Values estimated by a neural network:

ML-r2SCAN+rVV10 predicts that 1L-GeSe on a Ta2Se electrode has an energy per unit area to separate the interface into unrelaxed slabs of 0.4 J/m2. ML-r2SCAN+rVV10 gives 1L-MoSSe (S side down) on a Sn(101) electrode an energy per unit area to separate the interface into unrelaxed slabs of 0.4 J/m2. ML-r2SCAN gives Ce3In4N8Y in R-3m a ΔEf of -0.9 eV/atom. ML-r2SCAN+U gives As7Co4Cu4O28Sb in P1 a predicted energy band gap of 1.0 eV.